Surrogate-model predictions

Calculations on a Fe–Ge defect pair (Fe_Al–Ge_Al) in alpha-aluminum oxide with ML-predicted HSE06 yield an association energy (isolated defects minus complex) for (Fe_Al–Ge_Al)[+] from Fe_Al[0] + Ge_Al[+] of 0.04 eV.
Calculations on a C–Fe defect pair (C_i–Fe_i) in cubic indium(III) oxide with ML-predicted HSE06 (remark: shallow levels aren't counted) yield an ε(6+/4+) − E_v of 0.98 eV.
Calculations on a Nb–Si defect pair (Nb_Si–Si_i) in alpha-quartz silica (P3_221) with ML-estimated HSE06 yield an association energy (isolated defects minus complex) for (Nb_Si–Si_i)[0] from Nb_Si[0] + Si_i[0] of 1.96 eV.
Calculations on C on Hf's site next to interstitial H in monoclinic HfO2 (P21/c) with ML-estimated HSE06 yield an association energy (isolated defects minus complex) for neutral defects of 2.84 eV.